- LaWCl3 [Pnma]: ML-hybrid DFT (HSE06) ΔHf -1.7 eV atom⁻¹
- Ag2In2Te3Se [C2]: ML-hybrid DFT (HSE06) predicted electronic band gap 1.0 eV
- C17H13N3O2S [P-1]: ML-r2SCAN+rVV10 ΔHf 0.0 eV atom⁻¹
- hexagonal GaS(0001)/cubic HoNiSb(110) heterostructure: ML-r2SCAN+rVV10 with HSE06 band edges (remark: 4f levels left out) valence band offset (film relative to the substrate) -1.8 eV
- 1L GaTe/Co(10-10) interface: ML-r2SCAN+rVV10 unrelaxed W_sep 1.0 J/m^2
- monolayer WSSe (S side down) on PdTe2: ML-r2SCAN+rVV10 with HSE06 band edges (remark: this method failed a lab check) n-SBH 0.8 eV
- NaCoGe2O6 (31-3) [Cm], from the bulk band edges: ML-DFT (r2SCAN) ionisation energy 7.1 eV
- SrLa3SbSe4 [P63]: ML-DFT (r2SCAN) modulus of rigidity (G) 30 GPa
- Ba4Fe2Zn [Cm]: ML-DFT (r2SCAN) Drude plasma frequency 1.3 eV
- amorphous B51Mg39Si10 oxide: ML-r2SCAN+rVV10 (remark: a learned potential made the glass) mass per unit volume 2.5 g/cc
- Sr3Pt4Cd7 [Immm]: ML-DFT (r2SCAN) ΔHf -0.6 eV atom⁻¹
- Si2O3F2 [P321], at 300 K: ML-DFT (r2SCAN) isotopically pure lattice thermal conductivity 3.1 W/m-K
- amorphous Sr41Mg38Si21 oxide: ML-hybrid DFT (HSE06) (remark: a learned potential made the glass) predicted gap with tail states 4.7 eV
- cubic CeO2(110)/cubic MgIn2S4(100) junction: ML-r2SCAN+rVV10 (remark: this method failed a lab check) work of separation 0.9 J/m^2
- AlAs/Si0.96875Ge0.03125 interface, (001) orientation, at the in-plane lattice constant of Si0.5Ge0.5: ML-HSE06 + SOC (remark: this method failed a lab check) valence band offset (first layer relative to the second layer) -0.3 eV
- Zn5Se4Te (105) [Immm]: ML-r2SCAN+rVV10 surface energy γ 0.4 J/m^2
- Na2KAs [P63/mmc], 300 K: ML-r2SCAN+rVV10 isotopically pure lattice thermal conductivity 1.3 W/m-K
- C22H16N2 [P-1]: ML-DFT (r2SCAN) predicted electronic band gap 2.1 eV
- Y4CuGeIr4 [Imm2]: ML-DFT-PBEsol bulk resistivity at room temperature 58 μΩ cm
- B in Mo at 700 K: ML-DFT (r2SCAN) free energy of grain boundary segregation -2.9 eV
- (BrO2)YF4 [Cc]: ML-r2SCAN+rVV10 modulus of rigidity (G) 19 GPa
- NdPdAs2 [R-3m]: ML-r2SCAN+rVV10 bulk modulus B0 101 GPa
- InTa3S6 (0001) [P-62m]: ML-r2SCAN+rVV10 work function Φ 4.5 eV
- In3Ga3Sn [P-31m]: ML-DFT (r2SCAN) bulk modulus B0 46 GPa